Estimated by a model fitted to DFT

* orthorhombic BaAg2(112)/perovskite SrBiO3(10-1): surrogate r2SCAN+rVV10 (remark: this method failed a lab check: work of separation) work of separation 2.08 J/m²
* orthorhombic Cu3Sn(100)/bcc W(110): surrogate r2SCAN+rVV10 work of separation 3.79 J/m²
* cubic TiRu(100)/orthorhombic Zr3AlN(021): surrogate r2SCAN+rVV10 work of separation 5.35 J/m²
* orthorhombic ScGe2(021)/cubic AlP(110): surrogate r2SCAN+rVV10 (remark: this method failed a lab check: work of separation) work of separation 1.41 J/m²
* rhombohedral MgCN2(01-12)/rhombohedral TlErS2(0001): surrogate r2SCAN+rVV10 work of separation 0.2 J/m²
* β-Ta2N(10-10)/orthorhombic W2C(010): surrogate r2SCAN+rVV10 work of separation 7.15 J/m²
* AgMg(110) deposited on Ti-terminated Ti5Si3(0001): surrogate r2SCAN+rVV10 (remark: this method has passed no lab check, and failed one on pairs that react) work of separation 2.34 J/m²
* rhombohedral BaNiF6(11-20)/SnSe(100) (Pnma): surrogate r2SCAN+rVV10 work of separation 0.79 J/m²
* bcc Ta(110)/α-Cr2O3(0001): surrogate r2SCAN+rVV10 (remark: this method failed a lab check: work of separation) work of separation 2.82 J/m²
* P63/mmc Be(0001) on P-3m1 Nd2O3(0001): surrogate r2SCAN+rVV10 (remark: this method failed a lab check: work of separation) work of separation 1.41 J/m²
* Fm-3m TiC(100) on I4/mmm Ca4As2O(001): surrogate r2SCAN+rVV10 (remark: this method failed a lab check: work of separation) work of separation 0.8 J/m²
* R-3m Bi3Se4(0001) on F-43m GaP(110): surrogate r2SCAN+rVV10 (remark: this method failed a lab check: work of separation) work of separation 0.71 J/m²